# Predictions of a model fitted to DFT for real and hypothetical materials (not simulated directly)

With ML-r2SCAN, we obtain for Mg4Tc2C (0001) [P-3m1] a surface energy γ of 0.7 J/m^2.
With ML-r2SCAN, we obtain for Y2NiIr (101) [P21/m] a surface energy γ of 1.3 J/m^2.
Calculations on the (120) surface of RuIr2O7 [P21212] with ML-r2SCAN yield a surface energy γ of 1.4 J/m^2.
Calculations on Ba8CaSn7O16 (001) [P1] with ML-PBEsol yield a surface energy γ of 0.5 J/m^2.
Calculations on C10H8O6Co (010) [C2/c] with ML-r2SCAN+rVV10 yield a surface energy γ of 0.3 J/m^2.
Calculations on Mg5In (001) [Cm] with ML-r2SCAN yield a surface energy γ of 0.6 J/m^2.
Calculations on Cd3Se2S (13-3) [Cc] with ML-r2SCAN+rVV10 yield a surface energy γ of 0.5 J/m^2.
Calculations on NbMo5Ir12Ru15W6 (3-2-11) [P-3] with ML-r2SCAN yield a surface energy γ of 3.0 J/m^2.
With ML-r2SCAN, we obtain for the (110) surface of Ir8Mg3RuBe12 [P1] a surface energy γ of 2.1 J/m^2.
With ML-r2SCAN, we obtain for Sc2FeRu2Rh3B2 (230) [Pbam] a surface energy γ of 2.5 J/m^2.
With ML-r2SCAN, we obtain for AgIrS2 (10-14) [R-3m] a surface energy γ of 0.8 J/m^2.
Calculations on the (001) surface of La2SrTiO6 [P21/c] with ML-r2SCAN yield a surface energy γ of 1.0 J/m^2.
With ML-r2SCAN+rVV10, we obtain for NiThS2 (110) [P21/c] a surface energy γ of 1.0 J/m^2.
Calculations on Fe5Mn2 (01-18) [R-3m] with ML-r2SCAN yield a surface energy γ of 2.2 J/m^2.
With ML-r2SCAN+U, we obtain for the (100) facet of CoCdO(PO4) [Pnma] a surface energy γ of 0.9 J/m^2.
With ML-r2SCAN, we obtain for SrNi3 (111) [Pm-3n] a surface energy γ of 0.9 J/m^2.
Calculations on the (170) surface of Sc3Ni3Al [Cmcm] with ML-r2SCAN yield a surface energy γ of 1.6 J/m^2.
With ML-r2SCAN, we obtain for Mg3N (20-21) [P6322] a surface energy γ of 0.9 J/m^2.
With ML-r2SCAN, we obtain for the (121) surface of LiSmEu2O4 [Pnma] a surface energy γ of 0.9 J/m^2.
With ML-r2SCAN, we obtain for TaAlNbWN4 (010) [Cm] a surface energy γ of 2.4 J/m^2.
With ML-r2SCAN, we obtain for Sc7Zn3Ag4Au5 (101) [P-42m] a surface energy γ of 1.3 J/m^2.
With ML-r2SCAN, we obtain for the (0001) surface of RhPt3Sb4 [P-3m1] a surface energy γ of 0.8 J/m^2.
With ML-r2SCAN, we obtain for the (211) surface of Mo2WTc [Fm-3m] a surface energy γ of 3.2 J/m^2.
With ML-r2SCAN, we obtain for Pd8B2Sb (20-1) [C2/m] a surface energy γ of 1.4 J/m^2.
With ML-r2SCAN+rVV10, we obtain for the (01-12) surface of Mg4SSe3 [R-3m] a surface energy γ of 0.8 J/m^2.
With ML-r2SCAN, we obtain for CuB3As2S2 (110) [P-4m2] a surface energy γ of 0.7 J/m^2.
Calculations on Ti3GeO8 (110) [P-43m] with ML-r2SCAN yield a surface energy γ of 1.0 J/m^2.
With ML-r2SCAN, we obtain for GdHf2N3 (001) [Immm] a surface energy γ of 1.6 J/m^2.
Calculations on the (100) surface of PdInPt6 [P1] with ML-r2SCAN yield a surface energy γ of 1.7 J/m^2.
Calculations on Li3Ba2TaN4 (001) [C2/c] with ML-r2SCAN+rVV10 yield a surface energy γ of 1.0 J/m^2.
Calculations on Ta2WMo6 (110) [P-4] with ML-r2SCAN yield a surface energy γ of 3.2 J/m^2.
With ML-r2SCAN, we obtain for the (0001) surface of Ba6Mg3Zr4Ag5Au2 [P-3m1] a surface energy γ of 0.3 J/m^2.